| Compound | Space group | Case | Functional | Remark | Result |
|---|---|---|---|---|---|
| Sc6C2As | P63cm | - | ML-r2SCAN meta-GGA | - | modulus of rigidity (G) 48 GPa |
| In0.125Ga0.875As0.8125P0.1875/Al0.8125Ga0.1875As0.6875P0.3125, strained to In0.125Al0.875As (110) | - | - | ML-HSE06 + SOC | this method failed a lab check | barrier height for electrons going from the first layer to the second layer 0.3 eV |
| magnesium hafnium molybdenum oxide MgHfMoO6 | P4_2nm, no. 102 | - | ML-r2SCAN meta-GGA | - | clamped-ion dielectric permittivity ε(∞) 5.2 |
| MgGaAlO4 | P4122 | - | ML-r2SCAN meta-GGA | - | clamped-ion dielectric permittivity ε(∞) 3.2 |
| Al0.5Ga0.5As0.8125Sb0.1875/In0.4375Al0.5625As on GaAs(001) | - | - | ML-HSE06 + SOC | this method failed a lab check | barrier height for holes going from the first layer to the second layer 0.2 eV |
| InAsP (P content 56.25%)/InGaP (In content 93.75%), strained to Al0.875Ga0.125As (001) | - | - | ML-HSE06 + SOC | this method failed a lab check | barrier height for electrons going from the first layer to the second layer 0.2 eV |
| Y2P5Ge (001) surface | Cmmm, no. 65 | - | ML-r2SCAN meta-GGA | - | work function 4.8 eV |
| lanthanum copper oxide LaCu3O4 | Pm-3n, no. 223 | (110) facet | an ML model of the study of adsorption in HSE06 (starting from r²SCAN's structures) | - | HSE06 ΔE_ads(H) -1.3 eV |
| barium magnesium aluminum nitride BaMg2Al2N4 | Cm, no. 8 | - | ML-r²SCANh | without LO-TO splitting | highest optical phonon frequency at Γ 755 cm^-1 |
| potassium palladium fluoride KPdF5 | Cm, no. 8 | - | ML-HSE06 hybrid DFT | - | estimated energy gap 3.1 eV |
| BaCa2O3 | P-3m1 | - | ML-r2SCAN meta-GGA | - | mh 1.5 m_e |
| cadmium titanium nitride CdTiN2 | R-3m, no. 166 | - | ML-r²SCAN, averaged at 300 K, over all directions | - | mean hole effective mass mh* 0.4 m_e |
| non-crystalline zinc tungsten silicon oxide (W/(Zn+W+Si) = 0.31, Si/(Zn+W+Si) = 0.24) | - | - | ML-r²SCAN+rVV10 | a learned potential made the glass | formation energy per atom (E_form) -2.2 eV/atom |
| KTa0.25Sb0.75O3/NaTa0.25Sb0.75O3, strained to K0.5Na0.5NbO3 (001) | - | - | an ML model of a dielectric-dependent hybrid + SOC | this method failed a lab check | barrier height for holes going from the first layer to the second layer 0.0 eV |
| Hg2Zn3O5 | P21 | (10-2) surface, from the bulk band edges | ML-r2SCAN meta-GGA | - | ionization potential (IP) 6.0 eV |
| non-crystalline SiScON (28.7 at.% Si, 7.6 at.% Sc, 53.5 at.% O and 10.2 at.% N) | - | - | ML-r2SCAN meta-GGA | a learned potential made the glass | formation energy per atom (ΔEf) -2.7 eV/atom |